At the ML-r2SCAN+rVV10 level, the (112) surface of HfCl4 (space group I41/amd) shows an E_surf of 0.14 J/m2.
According to ML-r²SCAN, the (11-21) surface of MgAl3Pt2 (space group P6/mmm) has a work function of 4.31 eV.
At the ML-HSE06 + SOC level, the interface of In0.5625Al0.0625Ga0.375As with AlSb on a (001) InP0.4375Sb0.5625 substrate (remark: this method failed a lab check) shows a barrier height for electrons going from In0.5625Al0.0625Ga0.375As to AlSb of 1.37 eV.
At the ML-GGA-PBEsol level, Nb8ZnGa7Mo8 (space group P3m1) shows a K_0 of 195 GPa.
According to ML-r2SCAN+rVV10, amorphous 81B2O3·15La2O3·4Al2O3 (remark: a learned potential made the glass) has a ρ of 3.02 g/cm^3.
According to ML-r2SCAN+rVV10 with HSE06 band edges, Pnma LaYO3(100) on P63/mmc YCuO2(11-22), fit 2 has a barrier height for holes going from LaYO3 to YCuO2 of -1.48 eV.
According to ML-r²SCAN, CuIn3P2Te2 (space group Pmmm) has a Tr(κ_L)/3 of the isotopically pure material at 300 K (BTE, r2SCAN functional) of 8.0 W/m·K.
At the ML-r²SCAN level, P-doped hcp-Co at 500 K shows a grain boundary segregation free energy of -0.82 eV.
At the ML-r2SCAN+rVV10 level, cubic SrTiO3 (100)/orthorhombic PtGe (001) (remark: this method failed a lab check) shows an interfacial work of separation of 1.19 J/m2.
At the ML-r2SCAN+rVV10 with HSE06 band edges level, the cubic YIr2 (110)/cubic TiCoSb (100) interface (remark: this method failed a lab check) shows a Schottky barrier to the conduction band of 0.59 eV.
According to ML-r2SCAN+rVV10 with HSE06 band edges, the CrB-type NiB (110)/tetragonal AgGaSe2 (101) interface (remark: this method failed a lab check) has a Schottky barrier to the conduction band of 0.52 eV.
At the ML-r²SCAN level, the amorphous SiO2/HfO2 interface modified by an oxide layer of 50 at.% Bi and 50 at.% Eu on a cation basis (remark: a learned potential made the glass; this method failed a lab check; the HfO2 is largely crystalline) shows a change in threshold voltage of -0.646 V.
At the ML-r2SCAN with hybrid band edges level, the Zr0.8Nb0.2S2.1/GaN interface (remark: a learned potential made the glass; this method failed a lab check) shows an electron tunneling barrier of 0.64 eV.
According to ML-r2SCAN+rVV10, monolayer GaSe on NbS2 has an unrelaxed work of separation W_sep of 0.27 J/m2.
At the ML-r²SCAN level, LaSi on a 4H-SiC (0001) substrate shows an interfacial energy of 1.82 J/m2.
At the ML-HSE06 + SOC level, In0.125Al0.875As/Al0.5Ga0.5As0.375Sb0.625 on AlP(001) (remark: this method failed a lab check) shows a barrier height for holes going from In0.125Al0.875As to Al0.5Ga0.5As0.375Sb0.625 of -1.10 eV.
At the ML-r²SCAN level, BaSiP2 (space group P41212) (remark: without LO-TO splitting) shows an ω_max(Γ) of 506 cm^-1.
At the ML-r²SCAN level, amorphous SiO2/HfO2 with an oxide layer of 50% Ta and 50% Zr, at 10.9×10¹⁴ cations/cm² (remark: a learned potential made the glass; this method failed a lab check; the HfO2 is largely crystalline) shows a change in threshold voltage of -0.115 V.
At the ML-r2SCAN+rVV10 level, B2 ErMg (100)/Ca3GeO (010) (Pnma) (remark: this method failed a lab check) shows an interfacial work of separation of 1.39 J/m2.
According to ML-r2SCAN+D3, a-Ge18Si4Sb24Te54 (remark: a learned potential made the glass) has an energy of formation per atom of 0.04 eV atom⁻¹.
At the ML-r²SCAN level, Ca3Ni3PdRu2Rh6 (space group Pnma) shows a shear modulus of 63 GPa.
According to ML-rev-vdW-DF2, the (110) surface of Y16Si11Te (space group P-4) has an E_surf of 1.26 J/m2.
According to ML-r2SCAN+rVV10, monolayer BiOBr on Os(0001) has an unrelaxed work of separation W_sep of 0.50 J/m2.
At the ML-r²SCAN level, Ca2NiTeO6 (space group P21/c) shows a shear modulus of 75 GPa.
At the ML-r²SCAN level, the Ta(La) alloy at 700 K shows a grain boundary segregation free energy of -1.33 eV.
At the ML model of a dielectric-dependent hybrid + SOC level, the interface of β-Al0.75Ga1.25O3 with β-AlGaO3 on a (010) β-Ga2O3 substrate (remark: this method failed a lab check) shows a barrier height for electrons going from β-Al0.75Ga1.25O3 to β-AlGaO3 of 0.31 eV.
According to ML-DD-RSH-CAM, V on Sn's site in TiSn3O8 (space group Immm) (remark: further charges may be stable) has a (+/0) CTL above the VBM of 1.40 eV.
According to ML-r2SCAN+rVV10 with HSE06 band edges, I41/amd TiO2(112) on Pm-3m BaZrO3(100) has a barrier height for holes going from TiO2 to BaZrO3 of -0.81 eV.
According to ML-r²SCAN, CsInSiO4 (space group R3) has a static relative permittivity of 6.9.
At the ML-r2SCAN+rVV10 with HSE06 band edges level, the hexagonal Ru (0001)/monoclinic Ga2S3 (010) interface (remark: this method failed a lab check) shows a Schottky barrier to the conduction band of 1.18 eV.
According to ML-r²SCAN, ScAg2In4 (space group I4/mmm) has a K_0 of 72 GPa.
At the ML-r2SCAN+rVV10 level, bcc Na (110)/hexagonal Sr3GaN3 (0001) (remark: this method failed a lab check) shows an interfacial work of separation of 0.61 J/m2.